Output of a DFT surrogate for known or invented materials.

Pd8VGa3 (space group Pm-3m) by ML-DFT-r2SCAN => K_0 171 GPa
Hf-terminated aluminium diboride-type HfB₂(0001) with a Nb(110) overlayer by ML-r²SCAN+rVV10 (remark: this method failed a lab check) => reversible work per unit area to separate the interface into two free surfaces 4.55 J/m2
rutile-type MgF₂(110) with a Ga(010) overlayer by ML-r²SCAN+rVV10 (remark: this method failed a lab check) => reversible work per unit area to separate the interface into two free surfaces 0.44 J/m2
amorphous Al₂O₃–Ta₂O₅ (86 mol% Al₂O₃, 14 mol% Ta₂O₅) by ML-DFT-HSE06 (remark: a learned potential made the glass) => estimated E_gap (incl. tail states) 5.16 eV
SrSnO₃/BiSc₀.₂₅In₀.₇₅O₃ heterojunction, pseudomorphic on BiAl₀.₇₅Lu₀.₂₅O₃(001) by an ML model of a dielectric-dependent hybrid + spin-orbit coupling (remark: this method failed a lab check) => valence band offset of SrSnO₃ with respect to BiSc₀.₂₅In₀.₇₅O₃ -1.73 eV
two-layer AcAgAs₂Se₆ slab by ML-r²SCAN+rVV10 (remark: this method failed a lab check) => energy per unit area required to separate the layers 0.296 J/m2
AuGaO₂ (101̄0) surface (space group #194) by ML-r²SCAN+rVV10 => IP 5.07 eV
PtS₂Se (space group #53), calculated at 300 K by ML-DFT-r2SCAN => phonon thermal conductivity of the isotopically pure crystal 26.5 W m⁻¹ K⁻¹